Surrogate-model predictions for materials that may not exist.

ML-r2SCAN+rVV10 with HSE06 band edges run on cubic Cu2O(110) covered by cubic SrO(100) finished: valence offset (film less substrate) = -1.5 eV
ML-r2SCAN+rVV10 with HSE06 band edges run on orthorhombic BaTiO3(010) covered by tetragonal CdSnP2(110) finished: valence offset (film less substrate) = 3.0 eV
ML-r2SCAN+rVV10 with HSE06 band edges run on 6H SiC(10-10) covered by cubic CaF2(110) finished: valence offset (film less substrate) = -4.9 eV
ML-r2SCAN+rVV10 with HSE06 band edges run on Pnma SrY2O4(001) on Fm-3m Ar(100) finished: valence offset (film less substrate) = 4.9 eV
ML-r2SCAN+rVV10 with HSE06 band edges run on rhombohedral KErTe2(10-14) covered by rhombohedral BaGeF6(10-10) (remark: 4f levels left out) finished: valence offset (film less substrate) = -6.5 eV
ML-r2SCAN+rVV10 with HSE06 band edges run on orthorhombic ZrO2(100) covered by cubic Li2S(110) finished: valence offset (film less substrate) = 1.8 eV
ML-r2SCAN+rVV10 with HSE06 band edges run on hexagonal MoTe2(0001) covered by cubic CdTe(110) finished: valence offset (film less substrate) = -0.3 eV
ML-r2SCAN+rVV10 with HSE06 band edges run on cubic RuSi(100) covered by rhombohedral KErTe2(0001), fit 2 (remark: 4f levels left out) finished: valence offset (film less substrate) = 0.3 eV
ML-r2SCAN+rVV10 with HSE06 band edges run on cubic Cu3NbSe4(100) covered by cubic Si(100) finished: valence offset (film less substrate) = 0.9 eV
ML-r2SCAN+rVV10 with HSE06 band edges run on tetragonal Sr2ZnN2(001) covered by cubic PbS(100) finished: valence offset (film less substrate) = 0.1 eV
ML-r2SCAN+rVV10 with HSE06 band edges run on tetragonal TeO2(100) covered by monoclinic Gd3BiO3(100) (remark: 4f levels left out) finished: valence offset (film less substrate) = 3.6 eV
ML-r2SCAN+rVV10 with HSE06 band edges run on orthorhombic Ta3N5(023) covered by monoclinic PbTi3O7(001) finished: valence offset (film less substrate) = -1.0 eV
ML-r2SCAN+rVV10 with HSE06 band edges run on R-3m RbSmO2(10-14) on Fm-3m CaF2(111), fit 3 (remark: 4f levels left out) finished: valence offset (film less substrate) = 3.9 eV
ML-r2SCAN+rVV10 with HSE06 band edges run on Fm-3m Rb2S(110) on F-43m SiC(110) finished: valence offset (film less substrate) = -0.7 eV
ML-r2SCAN+rVV10 with HSE06 band edges run on rhombohedral AlF3(10-11) covered by orthorhombic AlInN2(100) [wurtzite (11-20)] finished: valence offset (film less substrate) = 4.8 eV
ML-r2SCAN+rVV10 with HSE06 band edges run on tetragonal CuAlS2(110) covered by trigonal Er2O2Se(01-11) (remark: 4f levels left out) finished: valence offset (film less substrate) = 0.0 eV
ML-r2SCAN+rVV10 with HSE06 band edges run on trigonal La2O2S(0001) covered by rhombohedral Ba3Nb2O8(0001) finished: valence offset (film less substrate) = -1.8 eV
ML-r2SCAN+rVV10 with HSE06 band edges run on rhombohedral CdCl2(0001) covered by rhombohedral NaLuS2(0001) finished: valence offset (film less substrate) = 4.6 eV
ML-r2SCAN+rVV10 with HSE06 band edges run on trigonal AlAsO4(01-12) covered by tetragonal Cu2ZnSiTe4(001) finished: valence offset (film less substrate) = 4.4 eV
ML-r2SCAN+rVV10 with HSE06 band edges run on R-3m RbTbSe2(11-20) on R-3m Cs2O(0001) (remark: 4f levels left out) finished: valence offset (film less substrate) = -1.9 eV
ML-r2SCAN+rVV10 with HSE06 band edges run on rhombohedral MgCN2(01-12) covered by cubic RbCl(100) finished: valence offset (film less substrate) = -1.5 eV
ML-r2SCAN+rVV10 with HSE06 band edges run on monoclinic ZnAs2(100) covered by TiO2(100) (P42/mnm) finished: valence offset (film less substrate) = -2.9 eV
ML-r2SCAN+rVV10 with HSE06 band edges run on tetragonal AgTcO4(001) covered by orthorhombic Tl2BeF4(100) finished: valence offset (film less substrate) = 0.1 eV
ML-r2SCAN+rVV10 with HSE06 band edges run on tetragonal Rb2HgO2(101) covered by cubic PbSe(111) finished: valence offset (film less substrate) = 2.3 eV